Estimated by a model fitted to DFT

Pm-3n V3Sb(100) on Fm-3m Th(100)
functional: ML-r²SCAN+rVV10
work of separation: 2.9 J/m²

fcc Cu (110) grown on orthorhombic inverse perovskite Sr3SiO (100)
functional: ML-r²SCAN+rVV10
remark: this method failed a lab check: work of separation
work of separation: 1.5 J/m²

cubic Li2S (110) grown on orthorhombic LaScO3 (100)
functional: ML-r²SCAN+rVV10
work of separation: 1.3 J/m²